Calculated results with some random noise added

When Ti on Hf's site next to interstitial N in monoclinic HfO2 [P21/c] is calculated with approximate HSE06 (remark: Ti_Hf–N_i can rearrange into a lower defect), the transition level above valence band (+3/+2) is 1.51 eV.